# ML estimates for possibly hypothetical materials (not first-principles results)

[ML-r2SCAN+rVV10] Rh(111)/single-layer WSe2 junction: unrelaxed work of separation W_sep = 1.3 J/m^2
[ML-r2SCAN+rVV10] CoSi2(110)/single-layer InSe junction: unrelaxed work of separation W_sep = 0.6 J/m^2